# ML estimates for possibly hypothetical materials (not simulated directly)

Q: What does ML-r²SCAN+rVV10 give for Bi2TeO6 (110) with a Ba2ZrO4 (001) overlayer (remark: this method failed a lab check)?
A: The W_sep is 1.25 J m⁻².

Q: What does ML-r²SCAN+rVV10 give for CaCO3 (0001) with a PtTe2 (0001) overlayer (remark: this method failed a lab check)?
A: The W_sep is 0.27 J m⁻².

Task: estimate the ML-r²SCAN+rVV10 result for Li3P (0001) with an Ag (111) overlayer (remark: this method failed a lab check).
Answer: W_sep 0.85 J m⁻²

Task: estimate the ML-r²SCAN+rVV10 result for Au (100) with a Co2FeGa (111) overlayer (remark: this method failed a lab check).
Answer: W_sep 3.50 J m⁻²

Q: What does ML-r²SCAN+rVV10 give for YB4 (001) with a Mo (100) overlayer (remark: this method failed a lab check)?
A: The W_sep is 5.33 J m⁻².

Q: What does ML-r²SCAN+rVV10 give for La2O2Se (0001) with a LiC (011) overlayer (remark: this method failed a lab check)?
A: The W_sep is 0.75 J m⁻².

Q: What does ML-r²SCAN+rVV10 give for ZrSe2 (0001) with a MoB (001) overlayer (remark: this method failed a lab check)?
A: The W_sep is 0.89 J m⁻².

Task: estimate the ML-r²SCAN+rVV10 result for Bi2MoO6 (100) with a ThGe (100) overlayer (remark: this method failed a lab check).
Answer: W_sep 1.76 J m⁻²

Task: estimate the ML-r²SCAN+rVV10 result for hexagonal MoTe2 (0001) with a MgTe2O5 (110) overlayer, lattice match 2 (remark: this method failed a lab check).
Answer: W_sep 0.26 J m⁻²

Q: What does ML-r²SCAN+rVV10 give for Ag2SO4 (011) with a Pd3Sn (111) overlayer (remark: this method failed a lab check)?
A: The W_sep is 1.23 J m⁻².

Task: estimate the ML-r²SCAN+rVV10 result for BaSnO3 (100) with a GdScO3 (110) overlayer, lattice match 2 (remark: this method failed a lab check).
Answer: W_sep 2.27 J m⁻²

Q: What does ML-r²SCAN+rVV10 give for NiTe2 (0001) with a Pd3P2S8 (0001) overlayer (remark: this method failed a lab check)?
A: The W_sep is 0.24 J m⁻².

Task: estimate the ML-r²SCAN+rVV10 result for cubic ZnS (110) with a CdO (100) overlayer (remark: this method failed a lab check).
Answer: W_sep 0.68 J m⁻²

Task: estimate the ML-r²SCAN+rVV10 result for P63/mmc Ti3SiC2(10-12) on P-3m1 Ta2C(01-11) (remark: this method failed a lab check).
Answer: W_sep 3.72 J m⁻²

Task: estimate the ML-r²SCAN+rVV10 result for Fm-3m Ag(111) on I-42d CuGaS2(110) (remark: this method failed a lab check).
Answer: W_sep 0.99 J m⁻²

Task: estimate the ML-r²SCAN+rVV10 result for Bi2OS2 (001) with a TiAl3 (101) overlayer (remark: this method failed a lab check).
Answer: W_sep 1.98 J m⁻²

Task: estimate the ML-r²SCAN+rVV10 result for Pt2Ge3 (100) with a ZrRu (110) overlayer (remark: this method failed a lab check).
Answer: W_sep 3.54 J m⁻²

Task: estimate the ML-r²SCAN+rVV10 result for bcc W (110) with an InTe (111) overlayer (remark: this method failed a lab check).
Answer: W_sep 2.38 J m⁻²

Q: What does ML-r²SCAN+rVV10 give for Ca3WO6 (001) with a Nb (110) overlayer (remark: this method failed a lab check)?
A: The W_sep is 2.03 J m⁻².

Q: What does ML-r²SCAN+rVV10 give for BaS (100) with a KNdS2 (0001) overlayer (remark: this method failed a lab check)?
A: The W_sep is 0.30 J m⁻².

Q: What does ML-r²SCAN+rVV10 give for Sr2ZnN2 (001) with a SrAg5 (10-10) overlayer (remark: this method failed a lab check)?
A: The W_sep is 1.07 J m⁻².

Q: What does ML-r²SCAN+rVV10 give for Hf2S (10-10) with a TiO2 (100) [P42/mnm] overlayer, lattice match 2 (remark: this method failed a lab check)?
A: The W_sep is 1.98 J m⁻².

Q: What does ML-r²SCAN+rVV10 give for Ag2MoO4 (111) with a Fe (110) overlayer (remark: this method failed a lab check)?
A: The W_sep is 2.28 J m⁻².

Q: What does ML-r²SCAN+rVV10 give for Rh (111) with a ZnCl2 (010) overlayer (remark: this method failed a lab check)?
A: The W_sep is 1.30 J m⁻².

Q: What does ML-r²SCAN+rVV10 give for C2/c Nb2O5(100) on Fm-3m GeTe(100) (remark: this method failed a lab check)?
A: The W_sep is 0.43 J m⁻².

Task: estimate the ML-r²SCAN+rVV10 result for SiO2 (101) [P41212] with a MgSe2 (100) overlayer (remark: this method failed a lab check).
Answer: W_sep 1.57 J m⁻²

Task: estimate the ML-r²SCAN+rVV10 result for cubic CdS (110) with a Ni3S2 (10-11) overlayer (remark: this method failed a lab check).
Answer: W_sep 0.66 J m⁻²

Q: What does ML-r²SCAN+rVV10 give for TiN (100) with a Ta4AlC3 (0001) overlayer (remark: this method failed a lab check)?
A: The W_sep is 2.66 J m⁻².

Task: estimate the ML-r²SCAN+rVV10 result for ThN (100) with an YGe3 (001) overlayer (remark: this method failed a lab check).
Answer: W_sep 1.90 J m⁻²

Q: What does ML-r²SCAN+rVV10 give for SiC (100) [F-43m] with a Pd (100) overlayer, lattice match 2 (remark: this method failed a lab check)?
A: The W_sep is 4.86 J m⁻².

Q: What does ML-r²SCAN+rVV10 give for CaGeN2 (101) with a TmMg (111) overlayer (remark: this method failed a lab check)?
A: The W_sep is 3.00 J m⁻².

Q: What does ML-r²SCAN+rVV10 give for C2/m Nb2Se(100) on Pm-3m Ni3Si(110) (remark: this method failed a lab check)?
A: The W_sep is 3.05 J m⁻².